Learned estimates of DFT results

ML-HSE06 + SOC run on interface of AlP with ZnxMg1−xS (x = 0.125), pseudomorphic on GaAs(110) (remark: this method failed a lab check) finished: CBO (second layer relative to the first layer) = 0.4 eV
ML-r²SCAN+rVV10 run on amorphous Nb64Ge33Ir3 oxide (remark: a learned potential made the glass) finished: formation energy E_f = -2.5 eV atom⁻¹
an ML model of a dielectric-dependent hybrid + SOC run on interface of PbZrO3 with PbZrxTi1−xO3 (x = 0.25), pseudomorphic on Sr0.5Ca0.5Zr0.75Ti0.25O3(001) (remark: this method failed a lab check) finished: CBO (second layer relative to the first layer) = -0.7 eV
ML-HSE06+D3 run on tetragonal As2SeS2 (space group P4/nmm) finished: estimated energy gap = 0.3 eV
ML-r²SCAN with HSE06 band edges run on monoclinic NaAu2F7 (space group C2/c), F-site vacancy (remark: further charges may be stable) finished: charge-state transition level (0/+) referenced to the VBM = 1.7 eV
an ML model of the study of a defect (r²SCAN, against HSE06's band edges) run on BaHf6O13 (space group P-1), Nb on Hf's site (remark: further charges may be stable) finished: defect formation energy for a midgap Fermi level, minimized over the allowed atomic chemical potentials = 0.2 eV
ML-r²SCAN with HSE06 band edges run on hexagonal BiTa7O19 (space group P-6c2), Ti atom occupying a Ta lattice site (remark: further charges may be stable) finished: charge-state transition level (-/0) referenced to the VBM = 0.9 eV
ML-r²SCAN+rVV10 with HSE06 band edges run on Mo(100)/monolayer α-In2Se3 (tetrahedral In down) contact (remark: this method failed a lab check) finished: barrier height Φ_Bn = 0.4 eV
ML-r²SCAN with HSE06 band edges run on GaAl3Sb4 (space group P-43m), Mg on Al's site, in the growth that favours it most (remark: further charges may be stable) finished: E_form (E_F at midgap) = 0.4 eV
ML-DFT-r2SCAN run on tetragonal Sc2MgIr4Al (space group P4/mmm), (117) surface plane finished: ΔE_H* (r2SCAN) = -1.2 eV
ML-HSE06 + SOC run on interface of ZnS with GaAs, pseudomorphic on GaSb(001) (remark: this method failed a lab check) finished: CBO (second layer relative to the first layer) = -0.3 eV
ML-DFT-r2SCAN run on orthorhombic Bi2GeS5 (space group Cmc2_1), (310) surface plane finished: IP = 6.0 eV
ML-r²SCAN+rVV10 with HSE06 band edges run on film of SrPd2(110) on AlGaN2(010) [wurtzite (10-10)], coincidence cell 2 (remark: this method failed a lab check) finished: barrier height Φ_Bn = 2.3 eV
ML-DFT-r2SCAN run on tetragonal TaCuGa2 (space group P4/mmm) finished: bulk modulus K = 161 GPa
ML-DFT-r2SCAN run on cubic iridium (space group Fm-3m), ruthenium dissolved at low concentration finished: impurity solution energy relative to its pure element = -0.2 eV
ML-HSE06 + SOC run on interface of InAs1−xPx (x = 0.4375) with InxAl1−xSb (x = 0.3125), pseudomorphic on In0.4375Ga0.5625Sb(001) (remark: this method failed a lab check) finished: VBO (first layer relative to the second layer) = -0.2 eV
ML-DFT-r2SCAN run on CaMgInGa (space group F-43m) finished: plasma energy ħω_p = 6.6 eV
ML-r²SCAN+rVV10 with HSE06 band edges run on MgAl2C2(0001)/CuInS2(110) heterointerface finished: VBO (film relative to the substrate) = 0.3 eV
ML-r²SCAN+rVV10 run on CrCoWSe6 (space group P-31m) finished: estimated energy gap = 0.0 eV
ML-r²SCAN with hybrid band edges run on amorphous Pr0.9Ta0.1O1.6/GaN heterojunction (remark: a learned potential made the glass; this method failed a lab check; 4f levels left out) finished: ΔE_c (insulator relative to the semiconductor) = 1.6 eV
ML-DFT-r2SCAN run on rhombohedral Y10Si4BiSb (space group R-3m) (remark: without LO-TO splitting) finished: top zone-centre optical mode = 283 cm-1
ML-r²SCANh run on PbSrW2O2N4 (space group Pc) finished: electronic contribution to the dielectric constant = 7.9
ML-DFT-r2SCAN run on orthorhombic Ba2RuO3N (space group Immm), (101) surface plane finished: work function = 2.3 eV
ML-r²SCAN+U run on rhombohedral Al3CrO6 (space group R32), (02-21) surface plane, from the bulk band edges finished: IP = 6.8 eV
ML-r²SCAN with HSE06 band edges run on orthorhombic dimagnesium silicate (space group Pnma), Al atom occupying a Si lattice site, in the growth environment that most promotes this defect (remark: further charges may be stable) finished: E_form (E_F at midgap) = 0.4 eV
ML-DFT-r2SCAN run on a-(Y2O3)0.307(Al2O3)0.272(La2O3)0.175(SiO2)0.246 (remark: a learned potential made the glass) finished: estimated E_gap (incl. tail states) = 4.3 eV
ML-DFT-r2SCAN run on a-(ZnO)0.734(Al2O3)0.203(Nb2O5)0.063 (remark: a learned potential made the glass) finished: DC dielectric constant = 13
ML-DFT-r2SCAN run on monoclinic Ba2SbP3S8 (space group C2), (101) surface plane finished: surface energy γ = 0.3 J/m2
ML-DFT-r2SCAN run on hexagonal Y3IrCu2Al3 (space group P-62m) finished: G = 35 GPa
ML-DFT-r2SCAN run on Ni2Si/InAs(001) finished: interface energy = 1.4 J/m2
an ML model of the study of a defect (r²SCAN, against HSE06's band edges) run on tetragonal Li8N2Se (space group I4_1md), F atom occupying a Se lattice site (remark: further charges may be stable) finished: defect formation energy for a midgap Fermi level, minimized over the allowed atomic chemical potentials = 0.9 eV
an ML model of a learned potential run on a-Ge11Si7Se82 finished: mass density = 3.8 g cm⁻³